Task: estimate the ML-r²SCAN result for V3Ni3C [Fd-3m].
Answer: bulk modulus K 232 GPa

Task: estimate the ML-r2SCAN+rVV10 with HSE06 band edges result for orthorhombic Cd2GeAs4(001) covered by hexagonal WS2(0001).
Answer: VBO (film relative to the substrate) -0.59 eV

Q: What does ML-r2SCAN, quasi-harmonic to first order give for Pt2Fe [Immm, no. 71]?
A: The direction-averaged linear expansion coefficient α_L(300 K) computed with the r2SCAN functional is 10.6 ppm/K.

Q: What does ML-r²SCAN give for the (110) surface of FeAs [F-43m]?
A: The IP is 5.06 eV.

Q: What does ML-r2SCAN+rVV10 give for TiCs5Si9P8 [P-1, no. 2]?
A: The predicted VBM–CBM gap is 0.79 eV.

Q: What does ML-r²SCAN give for Be2K2Si6O15 [Cmc2_1, no. 36]?
A: The effective hole mass is 11.0 m_e.

Q: What does ML-r²SCAN give for amorphous Si0.83Sr0.09Ti0.08Ox (remark: a learned potential made the glass)?
A: The formation energy E_f is -2.98 eV atom⁻¹.

Q: What does ML-r²SCAN give for Ca2Zn12Al5 [R-3m]?
A: The shear modulus μ is 41.5 GPa.